Values estimated by a neural network (not calculations):

When the Zn_Pd + Pd_Zn antisite pair in orthorhombic CuPd2Zn10 (space group Fmmm) (charge: 0) is calculated with ML-r2SCAN, the formation energy of a pair of neighbouring anti-site defects is 0.21 eV.
When Cu and Sn on each other's sites in Cu4Sn3As (space group P3m1) (charge: 0) is calculated with ML-r2SCAN+rVV10, the formation energy of a pair of neighbouring anti-site defects is 0.96 eV.
We ran ML-r2SCAN+U on Na/Sc site exchange in cryolite-type sodium hexafluoroscandate (charge: 0) and found that its formation energy of a pair of neighbouring anti-site defects is 1.08 eV.
We ran ML-r2SCAN on the F_Tc + Tc_F antisite pair in cubic Cs2Si3TcF22 (space group P213) (charge: 0) and found that its formation energy of a pair of neighbouring anti-site defects is 7.16 eV.
When the La_N + N_La antisite pair in hexagonal LaTiN2 (space group P-6) (charge: 0) is calculated with ML-r2SCAN, the formation energy of a pair of neighbouring anti-site defects is 8.07 eV.
When the B_Ni + Ni_B antisite pair in tetragonal scandium nickel borocarbide (space group I4/mmm) (charge: 0) is calculated with ML-r2SCAN, the formation energy of a pair of neighbouring anti-site defects is 2.48 eV.
When Li and K on each other's sites in KLiMgTe2 (space group P2/m) (charge: 0) is calculated with ML-r2SCAN+rVV10, the formation energy of a pair of neighbouring anti-site defects is 0.99 eV.
When the Hf_Ge + Ge_Hf antisite pair in ZrSi2-type hafnium digermanide (charge: 0) is calculated with ML-r2SCAN, the formation energy of a pair of neighbouring anti-site defects is 2.93 eV.
When the Ni_In + In_Ni antisite pair in cubic In3Ni (space group Pm-3m) (charge: 0) is calculated with ML-r2SCAN, the formation energy of a pair of neighbouring anti-site defects is 1.50 eV.
We ran ML-r2SCAN on Zr and Zn on each other's sites in ZnZrP2 (space group I-42d) (charge: 0) and found that its formation energy of a pair of neighbouring anti-site defects is 2.02 eV.
We ran ML-r2SCAN on the Hf_Si + Si_Hf antisite pair in orthorhombic Hf2Si7 (space group Fmmm) (charge: 0) and found that its formation energy of a pair of neighbouring anti-site defects is 2.90 eV.
When the Cs_Pa + Pa_Cs antisite pair in monoclinic Cs3Sr2PaO6 (space group C2/m) (charge: 0) is calculated with ML-r2SCAN, the formation energy of a pair of neighbouring anti-site defects is 3.92 eV.